# A fitted model's guesses for possibly hypothetical materials

With ML-r2SCAN+rVV10, we obtain for Si–Sb–Te glass (29 at.% Si, 25 at.% Sb and 46 at.% Te) (remark: a learned potential made the glass) a Young's modulus of elasticity of 23.5 GPa. With ML-r2SCAN+rVV10, we obtain for AgNbSiS₄ [Pnma] an incompressibility of 53 GPa. Calculations on WTe2 [R3m] with ML-HSE06+D3 (remark: without LO-TO splitting) yield a highest phonon wavenumber at q = 0 (without LO–TO splitting) of 253 1/cm. With ML-r2SCAN+rVV10, we obtain for tantalum niobium aluminum oxide glass (Nb/(Ta+Nb+Al) = 0.19, Al/(Ta+Nb+Al) = 0.05) (remark: a learned potential made the glass) a ρ of 6.65 g/cm3. With ML-r2SCAN meta-GGA, we obtain for the (0 1 0) surface plane of MgAlN [Cmmm] an E_surf of 0.97 J/m2. Calculations on FrY(SeO₄)₂ [P3̄] with ML-r2SCAN, quasi-harmonic to first order yield a r²SCAN orientation-averaged coefficient of linear thermal expansion at 300 K of 17.8 ppm/K. With ML-r2SCAN meta-GGA, we obtain for TaIrIn₅ [P4/mmm] a formation energy from the elements of -0.03 eV/atom. With ML-r2SCANh, we obtain for CsGaHP₃O₁₀ [Pca2₁] (remark: without LO-TO splitting) a highest phonon wavenumber at q = 0 (without LO–TO splitting) of 1958 1/cm. Calculations on YSiLaGaOx glass (Y:Si:La:Ga = 49:31:13:7) with ML-r2SCAN+rVV10 (remark: a learned potential made the glass) yield a formation energy of -3.49 eV/atom. With ML-r2SCAN+rVV10 with HSE06 band edges, we obtain for the SnO₂(100) (rutile type)/TiN(001) interface an n-type Schottky barrier of -0.66 eV. With ML-r2SCAN+rVV10 with HSE06 band edges, we obtain for P6₃/mmc CaIn₂P₂(0001) on a Fm3̄m CaO(100) substrate a VBM of CaIn₂P₂ relative to CaO of 2.87 eV. Calculations on the (1 0 3) surface plane of PdZnO₂ [Imma] with ML-r2SCAN meta-GGA yield an E_surf of 1.23 J/m2. Calculations on Zr-Si-O-N glass (cation ratio Zr:Si = 91:9, N/(N+O) = 0.23) with ML-r2SCAN+rVV10 (remark: a learned potential made the glass) yield a ρ of 5.33 g/cm3. Calculations on the (101̄1) surface plane of NaBS₂ [R3̄c] (from the bulk band edges) with ML-r2SCAN meta-GGA yield an ionization potential of 5.89 eV. Calculations on the (1 1 0) surface plane of GdIn₃O₆ [Ia3̄] (from the bulk band edges) with ML-HSE06 hybrid DFT yield an ionization potential of 6.66 eV. Calculations on In0.8125Al0.1875P/AlAs0.625Sb0.375 on InAs0.3125P0.6875(001) with ML-HSE06 + spin-orbit coupling (remark: this method failed a lab check) yield a CBM of AlAs₀.₆₂₅Sb₀.₃₇₅ relative to In₀.₈₁₂₅Al₀.₁₈₇₅P of 0.31 eV.